triclinic LiTe$_{10}$Zr$_5$ in P$\bar{1}$ / ML-HSE06 / estimated band gap 0.00 eV
monoclinic FHfKO$_2$ in P2$_1$/m, fluorine vacancy (V$_\text{F}$), in the growth that favours it most / ML-r2SCAN with HSE06 band edges (remark: further charges may be stable) / formation energy with Fermi level in mid gap -0.33 eV
glassy Se-Sb-S-Ga (35 at.% Sb, 13 at.% S and 10 at.% Ga, balance Se) / ML-r2SCAN+rVV10 (remark: a learned potential made the glass) / density 4.98 g/cm³
orthorhombic Pd$_7$Sc in Pmma, (001) face / ML-r2SCAN / adsorption energy of H2O by r2SCAN -0.54 eV